Surrogate-model predictions

| Compound | Theory | Remark | W_sep [J/m²] |
|---|---|---|---|
| Cmcm Hf3AlN(001)/P6/mmm HfB2(0001) interface | ML-r²SCAN+rVV10 | - | 6.7 |
| Rh(111) on MoB(112) (α-MoB structure) | ML-r²SCAN+rVV10 | this method has passed no lab check, and failed one on pairs that react | 4.74 |
| I4/mmm TiAl3(001) on Cmcm BaZnOS(010) | ML-r²SCAN+rVV10 | this method failed a lab check: work of separation | 1.08 |
| P63/mmc Hf(0001)/C2/m Sr2Ru3O10(10-1) interface | ML-r²SCAN+rVV10 | - | 7.6 |
| Pm-3m MgPd(110)/I4/mmm Na2HgO2(110) interface | ML-r²SCAN+rVV10 | this method failed a lab check: work of separation | 1.69 |
| Fd-3m PrMg2(110)/P4/mmm BaNb7O9(001) interface | ML-r²SCAN+rVV10 | - | 1.85 |
| P42/mnm IrO2(101) on Pnma Pd3B(001) | ML-r²SCAN+rVV10 | - | 2.21 |
| Fm-3m ScSe(100) on Pm-3m NbIr3(110) | ML-r²SCAN+rVV10 | - | 3.43 |
| P6/mmm CoSn(20-21)/P4/mmm FePt(101) interface | ML-r²SCAN+rVV10 | - | 3.12 |
| Fm-3m Cu(100)/Cmcm InPO4(011) interface | ML-r²SCAN+rVV10 | this method failed a lab check: work of separation | 1.29 |
| P63/mmc Zr(10-11)/P6/mmm HfB2(0001) interface | ML-r²SCAN+rVV10 | - | 6.63 |
| P4/mmm TaRu(110)/P4/mmm TiAl(101) interface | ML-r²SCAN+rVV10 | - | 4.22 |
| I4/mmm HfH2(112)/Pm-3m Ba3SnO(110) interface | ML-r²SCAN+rVV10 | - | 0.92 |
| I4/mcm Zr2Si(101)/Cmcm TiSi2(010) interface | ML-r²SCAN+rVV10 | - | 3.34 |
| Sr(001) bonded to Sn-terminated 211 MAX-structured Ti2SnC(0001) | ML-r²SCAN+rVV10 | this method has passed no lab check, and failed one on pairs that react | 1.83 |
| Fm-3m YPo(100)/I4/mcm CuAl2(101) interface | ML-r²SCAN+rVV10 | - | 1.4 |
| Fe(110) bonded to O-terminated delafossite-structured PtCoO2(0001) | ML-r²SCAN+rVV10 | this method has passed no lab check, and failed one on pairs that react | 4.05 |
| Pm-3m HfIr3(111) on P-3m1 Tm2O2S(0001) | ML-r²SCAN+rVV10 | this method failed a lab check: work of separation | 2.07 |
| P63/mmc LiO(10-10) on R-3m LaCuO2(01-12) | ML-r²SCAN+rVV10 | - | 0.86 |
| Ni(001) bonded to CrB-structured YSi(111) | ML-r²SCAN+rVV10 | this method has passed no lab check, and failed one on pairs that react | 3.55 |
| I4/mcm Fe2B(211) on R-3m PdCoO2(0001) | ML-r²SCAN+rVV10 | - | 4.89 |
| P-421c Pd4S(100)/Pnma NaMgF3(101) interface | ML-r²SCAN+rVV10 | this method failed a lab check: work of separation | 0.75 |
| I41/amd MoB(001)/Fd-3m Ti2C(100) interface | ML-r²SCAN+rVV10 | - | 4.85 |
| P63/mcm Zr5Al3C(10-10)/Pnma Ni2Si(101) interface | ML-r²SCAN+rVV10 | - | 3.79 |